These calculated values have been blurred a little, so none is exact.

For the work per unit area to separate the interface into two free surfaces of copper germanium sulfide (010) with a cadmium telluride (110) overlayer, approximate r2SCAN+rVV10 yields about 0.4 J/m².
Approximate r2SCAN+rVV10 with HSE06 band edges | F-43m GaN(110) on R3c ZnSnO3(11-20) | valence band offset (GaN relative to ZnSnO3) | 0.8 eV
Within the approximate HSE06 + SOC approximation, the conduction band offset (In0.5Ga0.5As0.75P0.25 relative to GaAs) for the gallium arsenide–In0.5Ga0.5As0.75P0.25 heterointerface grown on GaAs(001) takes the value -0.36 eV.
Q: What is the approximate r2SCAN meta-GGA pair binding energy for (V_O-V_Si)[3-] formed from V_O[1+] + V_Si[4-] (energy cost of separating the pair) for the V_O–V_Si complex in zircon (ZrSiO4) (remark: v_O–v_Si can rearrange into a lower defect; v_Si can rearrange into a lower defect)? A: 3.7 eV.
This section concerns P on Si's site next to P on Si's site in beta-Si3N4 (P63/m) (remark: P_Si–P_Si(-6) may not be converged; some electrons of P_Si–P_Si(-6) may be the host's own; some electrons of P_Si(-3) may be the host's own), whose pair binding energy for (P_Si-P_Si)[6-] formed from P_Si[3-] + P_Si[3-] (energy cost of separating the pair) in approximate PBE0 is -1.6 eV.
For the interface of Ge on Si0.25Ge0.75(001) (remark: the alloy is an ordered stand-in), the approximate r2SCAN meta-GGA valence band offset (Ge relative to Si0.25Ge0.75) is 0.25 eV.
According to approximate r2SCAN meta-GGA, the (1 0 0) in-plane migration barrier (upper bound) for interstitial Pd (Pd_i) diffusion in β-gallium(III) oxide (C2/m, charge state +2) equals about 1.52 eV.
[approximate r2SCAN+rVV10 with HSE06 band edges] The electron Schottky barrier for P-3m1 ZrTe2(0001) on Pnma SrCO3(001) (remark: this method failed a lab check: a barrier's change between two metals on one substrate) is about 5.33 eV.
For the B_Al–C_N complex in wurtzite aluminum nitride (P6_3mc), approximate HSE06 hybrid DFT gives the pair binding energy for neutral pair from neutral constituents (energy cost of separating the pair) as about 0.23 eV.
Approximate r2SCAN meta-GGA | migration of the Cl_O–V_O pair in rutile titanium dioxide (P4_2/mnm, charge state +3) | migration barrier for 3D diffusion | about 1.83 eV
Note that the approximate HSE06 hybrid DFT E(2+/0) - E_VBM for the H_i–H_i complex in hafnia (Pca2_1) is about 3.8 eV.
Approximate r2SCAN meta-GGA | migration of the In_Ag–V_Ag pair in fcc silver (Fm-3m) | formation energy ΔEf per vacancy | 0.4 eV
For a La3Sn7/α-Ga2O3 (0001) stack (remark: this method failed its lab check), the approximate r2SCAN with HSE06 band edges hole Schottky barrier is about 4.46 eV.
The pair binding energy for neutral pair from neutral constituents (energy cost of separating the pair) that approximate HSE06 hybrid DFT assigns to the P_Si–F_i complex in zinc-blende Si0.5Ge0.5 (an ordered alloy) (remark: P_Si(+1) can rearrange into a lower defect; F_i can rearrange into a lower defect) is 1.60 eV.
If approximate r2SCAN+rVV10 with HSE06 band edges is used for a copper gallium sulfide (110)/yttrium orthosilicate (20-1) heterostructure, the resulting conduction band offset (CuGaS2 relative to Y2SiO5) is -1.71 eV.
For a-Ga0.6Sr0.4O1.3/gallium nitride (remark: a learned potential made the glass), approximate r2SCAN with hybrid band edges gives the ΔEv (barrier for holes) as about 1.27 eV.
